Estimates for ideal, clean interfaces

| Crystal | Theory | Remark | Work per unit area to separate the interface into two free surfaces [J m-2] |
|---|---|---|---|
| Ta5N6(0001) on top of YRh2(111) | estimated r²SCAN+rVV10 | - | 4.52 |
| WSi2(001) on top of ZrNi3(10-11) | estimated r²SCAN+rVV10 | - | 5.15 |
| Ni3P(100) on top of BeO2H2(001) | estimated r²SCAN+rVV10 | this method failed a lab check: work of separation | 0.79 |
| Pd7Se4(010) on top of cubic ZnS(100) | estimated r²SCAN+rVV10 | this method failed a lab check: work of separation | 1.18 |
| Al(111) on top of Nb3Te(111) | estimated r²SCAN+rVV10 | - | 3.27 |
| RuAl(110) on top of Ga3PO7(11-20) | estimated r²SCAN+rVV10 | this method failed a lab check: work of separation | 2.44 |
| Cu3Au(111) on top of GdGaO3(110) | estimated r²SCAN+rVV10 | this method failed a lab check: work of separation | 1.28 |
| HfGe2(001) on top of ScSe(100) | estimated r²SCAN+rVV10 | - | 1.76 |
| Ir(100) on top of WB2(0001) | estimated r²SCAN+rVV10 | - | 7.24 |
| P6/mmm ScB2(0001) on Pnma PdGe(011) | estimated r²SCAN+rVV10 | - | 3.05 |
| WSi2(001) on top of Ga(111) | estimated r²SCAN+rVV10 | - | 2.13 |
| Ti3AlC(100) on top of ZrSi2(001) | estimated r²SCAN+rVV10 | - | 3.02 |